| Compound | Space group | Theory | Predicted band gap [eV] |
|---|---|---|---|
| LiSc14Al7Cd3In7 | Fm-3m | ML-r²SCAN | 0.00 |